Surrogate-model predictions for known or invented materials.

## (101) triclinic Zr6Ga16CuPd14 surface (P1)
ML-r2SCAN+rVV10 results
specific surface energy: 1.68 J/m2